{"formula": "cubic Gd2Ti2O7(110) on trigonal Cs2PtC2(10-10)", "xc": "ML-r2SCAN+rVV10 with HSE06 band edges", "remark": "4f levels left out", "valence-band edge of Gd2Ti2O7 above that of Cs2PtC2 [eV]": -3.59}
{"formula": "P-3m1 MgCl2(0001) on F-43m ZnTe(111)A, fit 3", "xc": "ML-r2SCAN+rVV10 with HSE06 band edges", "valence-band edge of MgCl2 above that of ZnTe [eV]": -4.34}
{"formula": "tetragonal Ag2BaGeS4(110) on tetragonal Ba3In2O6(001)", "xc": "ML-r2SCAN+rVV10 with HSE06 band edges", "valence-band edge of Ag2BaGeS4 above that of Ba3In2O6 [eV]": 1.55}
{"formula": "rhombohedral KErS2(0001) on cubic ZnTe(110)", "xc": "ML-r2SCAN+rVV10 with HSE06 band edges", "remark": "4f levels left out", "valence-band edge of KErS2 above that of ZnTe [eV]": 1.69}
{"formula": "tetragonal InGaAs2(112) [zincblende (110)] on trigonal BaMg2P2(0001)", "xc": "ML-r2SCAN+rVV10 with HSE06 band edges", "valence-band edge of InGaAs2 above that of BaMg2P2 [eV]": 0.66}
{"formula": "tetragonal BaTiO3(100) on cubic AlAs(110)", "xc": "ML-r2SCAN+rVV10 with HSE06 band edges", "valence-band edge of BaTiO3 above that of AlAs [eV]": -2.53}
{"formula": "rhombohedral Ge4As2Te7(0001) on rhombohedral InF3(01-12)", "xc": "ML-r2SCAN+rVV10 with HSE06 band edges", "valence-band edge of Ge4As2Te7 above that of InF3 [eV]": 5.92}
{"formula": "cubic Li2Te(110) on hexagonal MoTe2(0001)", "xc": "ML-r2SCAN+rVV10 with HSE06 band edges", "valence-band edge of Li2Te above that of MoTe2 [eV]": -0.22}